Output of a DFT surrogate for real and hypothetical materials (not calculations):

Mo₅Cr₂Mn₄Ti₅ (Fmmm) | ML-DFT-r2SCAN | log moment slope with log volume: 3.01
Mn2InTaO6 (R3) | ML-r2SCAN+U | log moment slope with log volume: 0.09
RuCrWSc (Cmcm) | ML-DFT-r2SCAN | log moment slope with log volume: 3.87
Ga₃FeTi₃Sb₂ (P-62m) | ML-DFT-r2SCAN | log moment slope with log volume: 4.46
Mn₂BaO₄ (P2₁/c) | ML-r2SCAN+U | log moment slope with log volume: 0.21
FeLa₆S₂ (P-62m) | ML-r2SCAN+rVV10 | log moment slope with log volume: 1.69
Y3Ni7Bi4 (C2/m) | ML-DFT-r2SCAN | log moment slope with log volume: 4.79
CoLaSi₃ (I4mm) | ML-DFT-r2SCAN | log moment slope with log volume: 5.37
MnB4RuPt2 (P1) | ML-DFT-r2SCAN | log moment slope with log volume: 1.89
HoCu₂CaF₈ (C2/m) | ML-DFT-r2SCAN (remark: 4f moments left out) | log moment slope with log volume: 0.06
GaZnIr₂Co₂Ti₂ (P-4m2) | ML-DFT-r2SCAN | log moment slope with log volume: 1.86
VNb₂S₂Se₄ (P3m1) | ML-r2SCAN+rVV10 | log moment slope with log volume: 0.52
Mg₂Fe₃SbP₆O₂₄ (R3) | ML-r2SCAN+U | log moment slope with log volume: 0.01
MoNiMg₂O₆ (C2/m) | ML-r2SCAN+U | log moment slope with log volume: 0.03
IrCa₂O₄ (Cmmm) | ML-DFT-r2SCAN | log moment slope with log volume: 0.15
Sn₃Ni₄Mn₄Ge (Cm) | ML-DFT-r2SCAN | log moment slope with log volume: 0.59
C₁₂H₁₀NiNb₂O₆ (R-3m) | ML-r2SCAN+rVV10 | log moment slope with log volume: -0.02
vanadium oxide dichloride (Immm) | ML-r2SCAN+U+rVV10 | log moment slope with log volume: 0.19
PdIr₃BiAl₉Sc₆ (R-3m) | ML-DFT-r2SCAN | log moment slope with log volume: 1.65
Ba2MgOsO6 (Fm-3m) | ML-DFT-r2SCAN | log moment slope with log volume: 0.03
Ta₂NbVTe₈Mo₄S₈ (P4/nmm) | ML-r2SCAN+rVV10 | log moment slope with log volume: 1.33
Co₂PrGe₂ (Pbam) | ML-DFT-r2SCAN (remark: 4f moments left out) | log moment slope with log volume: 2.63
V₈Ti (C2/m) | ML-DFT-r2SCAN | log moment slope with log volume: 7.14